{"formula": "tetragonal SrIr₂GaSi", "sg": "P4/nmm", "xc": "ML-DFT-r2SCAN", "modulus of elasticity [GPa]": 160}